Within ML-r²SCAN, Al12Er3GdPt4 (space group P-6c2) is found to have a colour CIELAB (L*) of 77.7.
Within ML-r²SCAN, AgAuSc2Y2Zn6 (space group P-4m2) is found to have a colour CIELAB (L*) of 75.8.
Cu2Ga2Hf (space group Immm) was studied in ML-r²SCAN, where its colour CIELAB (L*) equals 75.4.
Within ML-r²SCAN, CuPt12Sn3 (space group P4/mmm) is found to have a colour CIELAB (L*) of 83.7.